{"compound": "GaAs/In0.125Ga0.875P on Ge(110)", "method": "ML-HSE06 + SOC", "remark": "this method failed a lab check", "valence band offset of GaAs with respect to In0.125Ga0.875P [eV]": 0.4}
{"compound": "ML ZrS3/Pd(111)", "method": "ML-r2SCAN+rVV10 with HSE06 band edges", "remark": "this method failed a lab check", "n-type barrier height [eV]": 0.4}
{"compound": "ZrB12/InGaAs2(001) interface", "method": "ML-DFT (r2SCAN)", "interfacial energy γ [J m⁻²]": 1.5}
{"compound": "AgScSnS3", "space_group": "P-1", "method": "ML-DFT (r2SCAN)", "hole mass [mₑ]": 0.7}
{"compound": "Pnma PtSi(101) on Fm-3m SrTe(100)", "method": "ML-r2SCAN+rVV10", "remark": "this method failed a lab check", "interface separation energy [J m⁻²]": 1.0}
{"compound": "Sr2Pd3Al2", "space_group": "C2/m", "method": "ML-DFT (r2SCAN)", "B0 [GPa]": 62}
{"compound": "ZnSiAsP", "space_group": "I2_12_12_1", "system": "phosphorus vacancy", "method": "ML-hybrid DFT (HSE06)", "remark": "further charges may be stable", "(0/-) charge transition level above the VBM [eV]": 1.0}
{"compound": "BaYAgSe3", "space_group": "Cmcm", "system": "(110) surface", "method": "ML-r2SCAN+rVV10", "valence band maximum below the vacuum level [eV]": 4.8}
{"compound": "Ge8Te7S", "space_group": "R3m", "system": "neutral germanium vacancy, in the germanium-rich limit", "method": "ML-r2SCAN+rVV10", "energy of formation [eV]": -0.1}
{"compound": "Cs17Sc3In16Hf2O40", "space_group": "Pm", "method": "ML-hybrid DFT (HSE06)", "predicted band-gap energy [eV]": 2.3}
{"compound": "melt-quenched amorphous Al0.06Te0.47S0.47", "method": "ML-r2SCAN+rVV10", "remark": "a learned potential made the glass", "E [GPa]": 18}
{"compound": "NaTa0.75Nb0.25O3/Ba0.5Sr0.5TiO3 on LaScO3(001)", "method": "an ML model of a dielectric-dependent hybrid + SOC", "remark": "this method failed a lab check", "valence band offset of NaTa0.75Nb0.25O3 with respect to Ba0.5Sr0.5TiO3 [eV]": -0.3}
{"compound": "crystalline Zr3WN4/a-Al2O3", "method": "ML-DFT (r2SCAN)", "remark": "a learned potential made the glass", "unrelaxed interfacial separation energy per unit area [J m⁻²]": 1.2}
{"compound": "ML antimonene/Co(10-10)", "method": "ML-r2SCAN+rVV10 with HSE06 band edges", "remark": "this method failed a lab check", "n-type barrier height [eV]": 0.9}
{"compound": "MoSe2(0001)/Bi2GeO5(100) stack", "method": "ML-r2SCAN+rVV10 with HSE06 band edges", "valence band offset of MoSe2 with respect to Bi2GeO5 [eV]": 2.3}
{"compound": "Ba2ZnN2(110)/AgTcO4(001) stack", "method": "ML-r2SCAN+rVV10 with HSE06 band edges", "valence band offset of Ba2ZnN2 with respect to AgTcO4 [eV]": 1.9}